{"compound": "Cu₇LiSe₂S₁₀", "space_group": "No. 156", "method": "ML-r2SCAN meta-GGA", "electrical resistivity at 300 K [micro-ohm cm]": 78}
{"compound": "NbS₂/ZrNCl monolayer", "method": "ML-r²SCAN+rVV10", "unrelaxed work of separation W_sep [J/m^2]": 0.2}
{"compound": "barium gallium oxide (Ba₃Ga₂O₆)", "space_group": "No. 139", "method": "ML-r2SCAN meta-GGA", "low-frequency dielectric constant": 18}
{"compound": "CdS0.625Se0.375/Al0.75Ga0.25Sb on ZnTe(110)", "method": "ML-HSE06 + SOC", "remark": "this method failed a lab check", "conduction band offset of Al₀.₇₅Ga₀.₂₅Sb with respect to CdS₀.₆₂₅Se₀.₃₇₅ [eV]": 1.2}
{"compound": "In₀.₂₅Ga₀.₇₅As₀.₃₁₂₅P₀.₆₈₇₅–In₀.₅Al₀.₅As₀.₃₁₂₅P₀.₆₈₇₅ heterointerface on GaSb(001)", "method": "ML-HSE06 + SOC", "remark": "this method failed a lab check", "conduction band offset of In₀.₅Al₀.₅As₀.₃₁₂₅P₀.₆₈₇₅ with respect to In₀.₂₅Ga₀.₇₅As₀.₃₁₂₅P₀.₆₈₇₅ [eV]": 0.5}
{"compound": "lead cadmium titanium oxide (PbCd₂TiO₆)", "space_group": "No. 2", "method": "ML-r2SCAN meta-GGA", "modulus of elasticity in shear [GPa]": 48}
{"compound": "Bi₂Ba₅Te₂S₆", "space_group": "No. 164", "method": "ML-r²SCAN and r²SCAN+rVV10", "optical dielectric constant": 7.5}
{"compound": "Nb-V-Au compound Nb₂VAu₆", "space_group": "No. 221", "system": "(1 1 0)-oriented surface", "method": "ML-r2SCAN meta-GGA", "r²SCAN adsorption energy of Cl [eV]": -1.9}
{"compound": "Mn-Pd-Zn compound MnPdZn", "space_group": "No. 62", "method": "ML-r2SCAN meta-GGA", "modulus of elasticity in shear [GPa]": 42}
{"compound": "SnZnON₂H₄Cl₂", "space_group": "No. 2", "method": "ML-HSE06 hybrid DFT", "predicted energy band gap [eV]": 4.2}
{"compound": "lithium gallium selenide (LiGa₂Se₂)", "space_group": "No. 113", "system": "(1 0 1)-oriented surface", "method": "ML-r2SCAN meta-GGA", "surface energy per unit area [J/m^2]": 0.3}
{"compound": "W₃SeO₃", "space_group": "No. 176", "method": "ML-r²SCAN+rVV10, quasi-harmonic to first order", "direction-averaged linear expansion coefficient α_L(300 K) computed with the r2SCAN functional [×10⁻⁶ K⁻¹]": 5}
{"compound": "AlAs–Hg₀.₄₃₇₅Zn₀.₅₆₂₅S₀.₄₃₇₅Se₀.₄₃₇₅Te₀.₁₂₅ heterointerface on InP(110)", "method": "ML-HSE06 + SOC", "remark": "this method failed a lab check", "conduction band offset of Hg₀.₄₃₇₅Zn₀.₅₆₂₅S₀.₄₃₇₅Se₀.₄₃₇₅Te₀.₁₂₅ with respect to AlAs [eV]": -1.0}
{"compound": "amorphous Hf58Sc22Co20 oxide", "method": "ML-r2SCAN meta-GGA", "remark": "a learned potential made the glass", "ε_s": 19}
{"compound": "Cr₂Ta₂MgSr₃O₁₂", "space_group": "No. 7", "method": "ML-r²SCAN+U", "low-frequency dielectric constant": 25}
{"compound": "film of a-Si₀.₆Tb₀.₄O₁.₈ on GaN", "method": "ML-r²SCAN with hybrid band edges", "remark": "a learned potential made the glass; this method failed a lab check; 4f levels left out", "conduction band offset of Si₀.₆Tb₀.₄O₁.₈ with respect to GaN [eV]": 3.1}